ML estimates for known or invented materials (not first-principles results).

crystal & symmetry & method & bulk modulus K [GPa] \\
\hline
V$_{3}$Si$_{4}$Ag$_{2}$Mo$_{3}$W$_{3}$ & I4/mmm & ML-r²SCAN & 209 \\
Mo$_7$Ag$_8$SmO$_{32}$ & P$\bar{1}$, #2 & ML-r2SCAN+U & 55 \\